ML estimates for materials that may not exist

When Ba2PrAl6SiIr3 [P4/mbm] is calculated with ML-r²SCAN, the energy of formation is -0.70 eV per atom.
We ran ML-r²SCAN+rVV10 on bilayer MoMnSeS6 (remark: this method failed a lab check) and found that its work of separation is 0.320 J/m².
When Se on Lu's site in Lu6HfCuSi2Se14 [Cc] (in the growth that favours it most) is calculated with ML-r²SCAN with HSE06 band edges (remark: further charges may be stable), the formation energy with Fermi level in mid gap is 1.70 eV.
When Sc3ReAs4 [Fd-3m] is calculated with ML-GGA-PBEsol, the bulk modulus is 107 GPa.
We ran ML-r²SCAN+rVV10 on amorphous Al64Ba20Ti16 oxide (remark: a learned potential made the glass) and found that its density is 3.72 g/cm³.
We ran ML-r²SCAN+U on Pb2ZnCoGe2O8 [P3] and found that its energy of formation is -1.62 eV per atom.
We ran ML-r²SCAN on Mg3Ni20P6 [Fm-3m] and found that its plasma frequency is 2.47 eV.
We ran ML-r²SCAN+rVV10 with HSE06 band edges on monolayer ZrS2 on ZrSiSe (remark: this method failed a lab check) and found that its electron barrier is 0.28 eV.
We ran ML-r²SCAN with hybrid band edges on a Ga2AsP channel with an a-Al2Ti2O7 dielectric (remark: a learned potential made the glass; this method failed a lab check) and found that its electron barrier is 0.67 eV.
When Hf solute in Co at 600 K is calculated with ML-r²SCAN, the free energy of segregation to grain boundaries is -0.77 eV.
When a MgV2O6(10-1) [C2/m]/Ge(110) [Fd-3m] stack, fit 4 is calculated with ML-r²SCAN+rVV10 (remark: this method failed a lab check), the work of separation is 0.62 J/m².
When CaYCo4Ga4 [P4/mmm] is calculated with ML-r²SCAN, the energy of formation is -0.32 eV per atom.
When the PtSi(210)/CuAu(101) interface is calculated with ML-r²SCAN+rVV10 (remark: this method failed a lab check), the work of separation is 2.40 J/m².
We ran ML-r²SCAN+rVV10 on YNbPd2Se5 [P1] and found that its plasma frequency is 1.23 eV.
We ran ML-r²SCAN+rVV10 on a (010)-oriented Ag2TiTe3 surface [C2/m] and found that its surface energy is 0.45 J/m².
We ran ML-r²SCAN on the (001) surface of Ag3SiTe4 [I-42m] and found that its adsorption energy of H by r2SCAN is 0.06 eV.